Surrogate-model predictions

Compound; Functional; Remark; W_sep [J/m^2]
Pm-3m LaZn(111) on P63/mmc Ti(10-10); ML-predicted r2SCAN+rVV10; -; 2.91
Fm-3m ThN(100) on Pm-3m TlBr(110); ML-predicted r2SCAN+rVV10; this method failed a lab check: work of separation; 0.98
Im-3 IrAs3(110) on Fm-3m KCl(100); ML-predicted r2SCAN+rVV10; -; 0.44
Cmce Ga(001) on Pm-3m FeCo(110); ML-predicted r2SCAN+rVV10; -; 3.16
Pnma PbCl2(101) on P21/c As2Se3(010); ML-predicted r2SCAN+rVV10; -; 0.36
C2/m TaSb2(001) on I4/mmm Bi2O2Te(112); ML-predicted r2SCAN+rVV10; this method failed a lab check: work of separation; 1.99
R-3m LiPb(10-11) on R-3m Sr3P2O8(01-12); ML-predicted r2SCAN+rVV10; this method failed a lab check: work of separation; 1.03
Fm-3m Li2S(111) on I41/amd LuPO4(100); ML-predicted r2SCAN+rVV10; -; 0.54
Fm-3m PaN(100) on Pmmn CuTe(001); ML-predicted r2SCAN+rVV10; -; 1.54
Tl(0001) on NiSi(111) (MnP structure); ML-predicted r2SCAN+rVV10; this method has passed no lab check, and failed one on pairs that react; 1.47
P-3m1 PdTe2(0001) on Im-3m Ta(100); ML-predicted r2SCAN+rVV10; -; 2.86
I4/mcm Ir3Si(001) on Pm-3n Nb3Au(100); ML-predicted r2SCAN+rVV10; -; 5.64
P63/mmc Os(0001) on P21/c MoO2(10-1); ML-predicted r2SCAN+rVV10; -; 2.74
I4/mcm Ta2B(001) on Fm-3m Pd(111); ML-predicted r2SCAN+rVV10; -; 5.35
P63/mmc NbSe2(0001) on P42/nmc ZrO2(100); ML-predicted r2SCAN+rVV10; this method failed a lab check: work of separation; 0.51
Fm-3m Ir(111) on I4/mmm La2BiO2(103); ML-predicted r2SCAN+rVV10; -; 2.24
Fdd2 Ag2O3(010) on P-3m1 Cs2PtC2(10-10); ML-predicted r2SCAN+rVV10; -; 1.24
I4/mcm Pt3Ge(101) on Im-3m Ta(110); ML-predicted r2SCAN+rVV10; -; 5.06
Zn(0001) deposited on BaSO4(100); ML-predicted r2SCAN+rVV10; this method failed a lab check: a work of adhesion's change between two substrates; 0.33
Zn(0001) deposited on W-ended W2B(001); ML-predicted r2SCAN+rVV10; this method has passed no lab check, and failed one on pairs that react; 3.51
P42/nmc HgI2(001) on R-3m SrZrN2(10-14); ML-predicted r2SCAN+rVV10; -; 0.5
P-3m1 Ag2F(10-10) on P-62m TaN(11-20); ML-predicted r2SCAN+rVV10; -; 1.33
F-43m ScNiSb(110) on Pnma GeSe(001); ML-predicted r2SCAN+rVV10; -; 1.36
Pm-3m RuAl(100) on R-3m RbSmO2(10-14); ML-predicted r2SCAN+rVV10; this method failed a lab check: work of separation; 1.57